Rough figures, taken from calculations and perturbed at random.

Evaluating the hole barrier height for a WSi2 (001) contact to PtS (101) (remark: this method failed a lab check: a barrier's change between two metals on one substrate) with approximate r²SCAN+rVV10 with HSE06 band edges gives 0.46 eV.
We report the approximate r²SCAN with HSE06 band edges hole barrier height for the interface between crystalline Zr3Lu and a-HfSiO4, with 4.5 interfacial O atoms per nm² (remark: a learned potential made the glass; doubtful) as about 5.2 eV.
This section concerns a W2C (010) contact to BeSiN2 (010) (remark: this method failed a lab check: a barrier's change between two metals on one substrate), whose hole barrier height in approximate r²SCAN+rVV10 with HSE06 band edges is about 4.08 eV.
The predicted hole barrier height for a HfSiS (001) contact to cubic HfO2 (110) (remark: this method failed a lab check: a barrier's change between two metals on one substrate), using approximate r²SCAN+rVV10 with HSE06 band edges, is about 1.45 eV.
Property: hole barrier height; system: the AlN (10-10)/NbSn2 interface (remark: this method failed its lab check); approximate r²SCAN with HSE06 band edges value: 3.5 eV.
At the approximate r²SCAN with HSE06 band edges level, the hole barrier height for Ir2P on CdTe(110) (remark: this method failed its lab check) is 0.7 eV.
Next is amorphous Ca0.9Al0.1O1.05 on GaAs (remark: a learned potential made the glass; this method failed its lab check), where approximate r²SCAN with hybrid band edges puts the valence band offset (hole barrier) at about 2.33 eV.
Question: For the AlN (0001)/Nb5Si3 interface (remark: this method failed its lab check), what is the hole barrier height in approximate r²SCAN with HSE06 band edges? Answer: about 3.11 eV.
When Pd2As on BAs(110) (remark: this method failed its lab check) is treated with approximate r²SCAN with HSE06 band edges, the hole barrier height is -0.14 eV.
The table lists the approximate r²SCAN+rVV10 with HSE06 band edges hole barrier height for Fm-3m Rh(111) on P-3m1 Ge2Sb2Te5(0001) (remark: this method failed a lab check: a barrier's change between two metals on one substrate) as 0.2 eV.
Applied to a TiC (100) contact to Bi2Se3 (0001) (remark: this method failed a lab check: a barrier's change between two metals on one substrate), approximate r²SCAN+rVV10 with HSE06 band edges gives the hole barrier height as 1.4 eV.
The approximate r²SCAN with HSE06 band edges hole barrier height for the GaAs (001)/Ni2Si interface (remark: this method failed a lab check: a barrier's change between two contacts on one III–V crystal; this method failed a lab check: a barrier's change between two nitrides or other such compounds on Si or Ge) is 0.07 eV.
For the a-Ga2Ti2O7/GaN interface (remark: a learned potential made the glass), the valence band offset (hole barrier) at the approximate r²SCAN with hybrid band edges level of theory is about 0.9 eV.
We consider a CuAl2 (101) contact to CuGaS2 (101) (remark: this method failed a lab check: a barrier's change between two metals on one substrate), for which the approximate r²SCAN+rVV10 with HSE06 band edges hole barrier height is 0.74 eV.
Approximate r²SCAN+rVV10 with HSE06 band edges predicts the hole barrier height for a Ti3Al (10-10) contact to SnTe (100) (remark: this method failed a lab check: a barrier's change between two metals on one substrate) to be about -0.09 eV.
Estimated hole barrier height for an AuZn (110) contact to Dy2O3 (110) (remark: this method failed a lab check: a barrier's change between two metals on one substrate; 4f levels left out) (approximate r²SCAN+rVV10 with HSE06 band edges): 3.73 eV.
For a system consisting of the interface between largely disordered Cd and a-ZrO2, with 2 interfacial O atoms per nm² (remark: a learned potential made the glass; doubtful), the approximate r²SCAN with HSE06 band edges hole barrier height is about 3.49 eV.
For the hole barrier height for the BAs (110)/Na interface (remark: this method failed a lab check: a barrier's change between two contacts on one III–V crystal; this method failed a lab check: a barrier's change between two nitrides or other such compounds on Si or Ge), the approximate r²SCAN with HSE06 band edges value is 0.50 eV.
